# Machine-learning estimates (not first-principles results)

Q: What does ML-DFT-r2SCAN give for orthorhombic Y3Ba4Mg4 (space group Immm)?
A: The resistivity times mean free path along best axis is 27 ×10⁻¹⁶ Ω m².